Machine-learning estimates, not calculations

[surrogate HSE] zinc-blende GaP (F-43m), Y on Ga's site next to interstitial Be: pair binding energy (positive if bound) for neutral defects = 0.29 eV
[ML-HSE] diamond cubic Si, Fe–C complex (Feᵢ–Cᵢ) (remark: shallow levels aren't counted): (0/-) level relative to the valence band maximum = 1.04 eV
[ML-predicted HSE] β-Ga2O3 (C2/m), Si on Ga's site next to interstitial Mn: pair binding energy (positive if bound) for Fermi level in the middle of the gap = -0.79 eV
[surrogate HSE] tetragonal SrTiO₃, Cl–K complex (Clᵢ–K(Sr)): pair binding energy (positive if bound) for K(Sr)⁻ + Clᵢ⁺ + h⁺ → (K(Sr)–Clᵢ)⁺ = 0.27 eV
[ML-predicted HSE] BN (F4̄3m), W–O complex (W(B)–O(N)): pair binding energy (positive if bound) for O(N)⁰ + W(B)⁻ → (O(N)–W(B))⁻ = 2.94 eV
[ML-estimated HSE] monoclinic ZrO₂, K–Ba complex (K(Zr)–Ba(Zr)): pair binding energy (positive if bound) for Fermi level at the host's own trapped hole's level = 0.14 eV
[ML-predicted HSE] hexagonal GeO₂, Sb–Mn complex (Sb(Ge)–Mn(Ge)) (remark: shallow levels aren't counted): (2+/+) level relative to the valence band maximum = 1.48 eV
[ML-HSE] wurtzite ZnO (P63mc), C on O's site next to Zr on Zn's site (remark: shallow levels aren't counted): (2+/+) level relative to the valence band maximum = 0.73 eV